At the ML-r2SCAN+rVV10 level, Si0.65Ca0.15Zr0.1B0.1O0.299N1.001 glass (remark: a learned potential made the glass) shows a Young's modulus E of 158 GPa.
According to ML-r2SCAN+rVV10, 58.2ZnO-31.9SnO2-9.9In2O3 glass (mol%) (remark: a learned potential made the glass) has a Young's modulus E of 109 GPa.
At the ML-r2SCAN+rVV10 level, 51.5Ta2O5-48.5TiO2 glass (mol%) (remark: a learned potential made the glass) shows a Young's modulus E of 97 GPa.
According to ML-r2SCAN+rVV10, Si0.59Ti0.41O0.286N1.143 glass (remark: a learned potential made the glass) has a Young's modulus E of 182 GPa.
At the ML-r2SCAN+rVV10 level, 62TiO2-29.3BaO-8.7Nb2O5 glass (mol%) (remark: a learned potential made the glass) shows a Young's modulus E of 77 GPa.
According to ML-r2SCAN+rVV10, Ge8Si10Se82 glass (remark: a learned potential made the glass) has a Young's modulus E of 11.9 GPa.
According to ML-r2SCAN+rVV10, Ge29As20Se36Zr15 glass (remark: a learned potential made the glass) has a Young's modulus E of 38.4 GPa.
According to ML-r2SCAN+rVV10, amorphous Si65Zr19Al16 oxynitride with 16% N (remark: a learned potential made the glass) has a Young's modulus E of 101 GPa.
According to ML-r2SCAN+rVV10, amorphous Si54Al40Mo4B2 oxynitride with 46% N (remark: a learned potential made the glass) has a Young's modulus E of 170 GPa.
At the ML-r2SCAN+rVV10 level, amorphous Si55Al45 oxynitride with 50% N (remark: a learned potential made the glass) shows a Young's modulus E of 181 GPa.
According to ML-r2SCAN+rVV10, 52.9Al2O3-15.1Y2O3-31.9HfO2 glass (mol%) (remark: a learned potential made the glass) has a Young's modulus E of 141 GPa.
According to ML-r2SCAN+rVV10, 55TeO2-40ZnO-5ZrO2 glass (mol%) (remark: a learned potential made the glass) has a Young's modulus E of 53 GPa.